Rough figures, taken from calculations and perturbed at random

compound & case & theory & remark & result \\
\hline
ferroelectric orthorhombic HfO$_{2}$ & H-H pair ($\mathrm{H_{i}}$–$\mathrm{H_{i}}$) & approximate DFT-HSE06 & - & binding energy (positive if they attract) (H_i(+1) + H_i(+1) → H_i–H_i(+2)) 0 eV \\
m-ZrO$_{2}$ & Ti-F pair ($\mathrm{Ti_{Zr}}$–$\mathrm{F_{i}}$) & approximate DFT-HSE06 & Ti_Zr–F_i can rearrange into a lower defect; F_i can rearrange into a lower defect & binding energy (positive if they attract) (Ti_Zr(-1) + F_i(-1) → Ti_Zr–F_i(-2)) -0.23 eV \\